Estimated by a model fitted to DFT

{"compound": "LaOS(201) on a Ba₂ZnN₂(001) substrate", "method": "estimated r2SCAN+rVV10", "work per unit area to separate the interface into two free surfaces [J m-2]": 1.14}
{"compound": "scandium trialuminide (111) on a tantalum nitride (101̄0) (P6̄m2) substrate", "method": "estimated r2SCAN+rVV10", "work per unit area to separate the interface into two free surfaces [J m-2]": 2.1}
{"compound": "α-W(111) on a niobium(110) substrate", "method": "estimated r2SCAN+rVV10", "work per unit area to separate the interface into two free surfaces [J m-2]": 4.86}
{"compound": "I41md TaAs(101) on I-43d Cu15Si4(110)", "method": "estimated r2SCAN+rVV10", "work per unit area to separate the interface into two free surfaces [J m-2]": 2.89}
{"compound": "Fm-3m NdSe(100) on P4/mmm BaNb4O6(100)", "method": "estimated r2SCAN+rVV10", "work per unit area to separate the interface into two free surfaces [J m-2]": 2.26}
{"compound": "Cmcm YSi(001) on Pnma MoGe2(100)", "method": "estimated r2SCAN+rVV10", "work per unit area to separate the interface into two free surfaces [J m-2]": 1.97}
{"compound": "ruthenium(101̄0) on a SrSn₂As₂(0001) substrate", "method": "estimated r2SCAN+rVV10", "work per unit area to separate the interface into two free surfaces [J m-2]": 2.41}
{"compound": "Nb₃Si(100) on an YNi₂(100) substrate", "method": "estimated r2SCAN+rVV10", "work per unit area to separate the interface into two free surfaces [J m-2]": 3.85}
{"compound": "Cmcm V2B3(010) on Fm-3m HfC(100)", "method": "estimated r2SCAN+rVV10", "work per unit area to separate the interface into two free surfaces [J m-2]": 3.82}
{"compound": "zinc monoantimonide (010) on a lanthanum fluoride selenide (101̄0) substrate", "method": "estimated r2SCAN+rVV10", "work per unit area to separate the interface into two free surfaces [J m-2]": 0.34}
{"compound": "yttrium monosilicide (010) on a LiPd(101̄0) substrate", "method": "estimated r2SCAN+rVV10", "work per unit area to separate the interface into two free surfaces [J m-2]": 3.09}
{"compound": "YIr₂(111) on a cuprous oxide (111) substrate", "method": "estimated r2SCAN+rVV10", "remark": "this method failed a lab check: work of separation", "work per unit area to separate the interface into two free surfaces [J m-2]": 3.19}
{"compound": "ErMg(111) on a sodium sulfide (111) substrate", "method": "estimated r2SCAN+rVV10", "remark": "this method failed a lab check: work of separation", "work per unit area to separate the interface into two free surfaces [J m-2]": 0.71}
{"compound": "cobalt disilicide (110) on a BiAlO₃(112̄0) substrate", "method": "estimated r2SCAN+rVV10", "remark": "this method failed a lab check: work of separation", "work per unit area to separate the interface into two free surfaces [J m-2]": 2.38}
{"compound": "pentavanadium trisilicide (100) on a BaNb₄O₆(001) substrate", "method": "estimated r2SCAN+rVV10", "work per unit area to separate the interface into two free surfaces [J m-2]": 2.42}
{"compound": "Sn(100) on Ca-ended CaZrO3(010) (orthorhombic perovskite structure)", "method": "estimated r2SCAN+rVV10", "remark": "this method failed a lab check: a work of adhesion's change between two substrates", "reversible work per unit area to separate the interface into two free surfaces [J m-2]": 0.69}
{"compound": "iridium(111) deposited on tantalum disilicide (112̄1)", "method": "estimated r2SCAN+rVV10", "remark": "this method has passed no lab check, and failed one on pairs that react", "reversible work per unit area to separate the interface into two free surfaces [J m-2]": 5.03}
{"compound": "Mo₂GaC(101̄2) on a β-MoTe₂(001) substrate", "method": "estimated r2SCAN+rVV10", "work per unit area to separate the interface into two free surfaces [J m-2]": 1.2}
{"compound": "ruthenium monosilicide (100) on a hexagonal gallium nitride (101̄0) substrate", "method": "estimated r2SCAN+rVV10", "work per unit area to separate the interface into two free surfaces [J m-2]": 2.11}
{"compound": "Mn₅Ge₃(101̄0) on a lead selenide (110) substrate", "method": "estimated r2SCAN+rVV10", "remark": "this method failed a lab check: work of separation", "work per unit area to separate the interface into two free surfaces [J m-2]": 1.03}
{"compound": "P42/mnm RuO2(100) on Pm-3m LaSn3(110)", "method": "estimated r2SCAN+rVV10", "work per unit area to separate the interface into two free surfaces [J m-2]": 2.39}
{"compound": "platinum(110) on a gallium phosphate (101̄2) substrate", "method": "estimated r2SCAN+rVV10", "remark": "this method failed a lab check: work of separation", "work per unit area to separate the interface into two free surfaces [J m-2]": 1.47}
{"compound": "NbIr₃(110) on an AlInP₂(100) [zincblende (110)] substrate", "method": "estimated r2SCAN+rVV10", "remark": "this method failed a lab check: work of separation", "work per unit area to separate the interface into two free surfaces [J m-2]": 4}
{"compound": "Fm-3m PrH2(110) on Ia-3 Dy2O3(110)", "method": "estimated r2SCAN+rVV10", "remark": "this method failed a lab check: work of separation", "work per unit area to separate the interface into two free surfaces [J m-2]": 1.85}